ML-r2SCAN meta-GGA predicts that crystalline Ti3SnC4 on an amorphous hafnium oxide substrate, with 7 interfacial O atoms per nm² (remark: a learned potential made the glass) has a unrelaxed work of separation of 3.21 J/m².
ML-r2SCAN meta-GGA gives PdIr on an amorphous zirconia substrate (remark: a learned potential made the glass) a unrelaxed work of separation of 1.34 J/m².
ML-r2SCAN meta-GGA predicts that MnRu on an amorphous hafnium oxide substrate (remark: a learned potential made the glass) has a unrelaxed work of separation of 2.15 J/m².
ML-r2SCAN meta-GGA gives crystalline Ru3NbC4 on amorphous Al2O3 with 2 O/nm² between them (remark: a learned potential made the glass) a unrelaxed work of separation of 2.23 J/m².
ML-r2SCAN meta-GGA gives crystalline Tl3TaC4 on an amorphous alumina substrate (remark: a learned potential made the glass) a unrelaxed work of separation of 0.83 J/m².
ML-r2SCAN meta-GGA gives TcLu on amorphous Al2O3 (remark: a learned potential made the glass) a unrelaxed work of separation of 3.19 J/m².
ML-r2SCAN meta-GGA gives AuRu on an amorphous alumina substrate, with 4.5 interfacial O atoms per nm² (remark: a learned potential made the glass) a unrelaxed work of separation of 1.82 J/m².
ML-r2SCAN meta-GGA gives crystalline Ti3MoC4 on an amorphous zirconia substrate (remark: a learned potential made the glass) a unrelaxed work of separation of 1.53 J/m².
ML-r2SCAN meta-GGA predicts that Mo3Nb on an amorphous hafnium oxide substrate (remark: a learned potential made the glass) has a unrelaxed work of separation of 2.79 J/m².
ML-r2SCAN meta-GGA gives RhRu on amorphous HfSiO4 (remark: a learned potential made the glass) a unrelaxed work of separation of 0.98 J/m².
ML-r2SCAN meta-GGA predicts that largely disordered BaLa on an amorphous zirconia substrate, with 4.5 interfacial O atoms per nm² (remark: a learned potential made the glass) has a unrelaxed work of separation of 3.90 J/m².
ML-r2SCAN meta-GGA predicts that Ta3In on an amorphous alumina substrate (remark: a learned potential made the glass) has a unrelaxed work of separation of 1.16 J/m².
ML-r2SCAN meta-GGA gives Sb3Ag on an amorphous zirconia substrate (remark: a learned potential made the glass) a unrelaxed work of separation of 0.30 J/m².
ML-r2SCAN meta-GGA predicts that crystalline Ti3V on amorphous ZrO2 with 7 O/nm² between them (remark: a learned potential made the glass) has a unrelaxed work of separation of 3.73 J/m².
ML-r2SCAN meta-GGA predicts that MgTi on amorphous ZrO2 with 7 O/nm² between them (remark: a learned potential made the glass) has a unrelaxed work of separation of 3.45 J/m².
ML-r2SCAN meta-GGA gives LuSn on an amorphous alumina substrate (remark: a learned potential made the glass) a unrelaxed work of separation of 2.14 J/m².
ML-r2SCAN meta-GGA predicts that largely disordered TcNb on an amorphous zirconia substrate (remark: a learned potential made the glass) has a unrelaxed work of separation of 3.40 J/m².
ML-r2SCAN meta-GGA gives BaY on an amorphous silica substrate (remark: a learned potential made the glass) a unrelaxed work of separation of 2.87 J/m².
ML-r2SCAN meta-GGA predicts that La3Ni on an amorphous silica substrate (remark: a learned potential made the glass) has a unrelaxed work of separation of 2.78 J/m².
ML-r2SCAN meta-GGA predicts that Ni3Ga on amorphous ZrO2 (remark: a learned potential made the glass) has a unrelaxed work of separation of 1.50 J/m².
ML-r2SCAN meta-GGA predicts that crystalline V3NbC4 on an amorphous alumina substrate (remark: a learned potential made the glass) has a unrelaxed work of separation of 0.90 J/m².
ML-r2SCAN meta-GGA gives crystalline SrWC2 on amorphous HfSiO4 with 7 O/nm² between them (remark: a learned potential made the glass) a unrelaxed work of separation of 1.74 J/m².
ML-r2SCAN meta-GGA gives RuFe on an amorphous hafnium oxide substrate (remark: a learned potential made the glass) a unrelaxed work of separation of 2.11 J/m².
ML-r2SCAN meta-GGA predicts that crystalline Lu3Ir on an amorphous hafnium oxide substrate, with 2 interfacial O atoms per nm² (remark: a learned potential made the glass) has a unrelaxed work of separation of 4.24 J/m².
ML-r2SCAN meta-GGA gives crystalline HfTiC2 on amorphous HfO2 with 2 O/nm² between them (remark: a learned potential made the glass) a unrelaxed work of separation of 3.90 J/m².
ML-r2SCAN meta-GGA gives largely disordered RuTl on an amorphous alumina substrate (remark: a learned potential made the glass) a unrelaxed work of separation of 0.57 J/m².
ML-r2SCAN meta-GGA gives Ni3Bi on an amorphous hafnium oxide substrate, with 4.5 interfacial O atoms per nm² (remark: a learned potential made the glass) a unrelaxed work of separation of 1.78 J/m².
ML-r2SCAN meta-GGA gives Zr3Tl on an amorphous alumina substrate (remark: a learned potential made the glass) a unrelaxed work of separation of 1.81 J/m².
ML-r2SCAN meta-GGA predicts that largely disordered Al3Mg on amorphous HfSiO4 (remark: a learned potential made the glass) has a unrelaxed work of separation of 1.54 J/m².
ML-r2SCAN meta-GGA gives PbRh on an amorphous zirconia substrate (remark: a learned potential made the glass) a unrelaxed work of separation of 0.23 J/m².
ML-r2SCAN meta-GGA gives Zr3Pd on amorphous HfO2 (remark: a learned potential made the glass) a unrelaxed work of separation of 3.48 J/m².
ML-r2SCAN meta-GGA gives W3Cr on an amorphous silica substrate (remark: a learned potential made the glass) a unrelaxed work of separation of 1.91 J/m².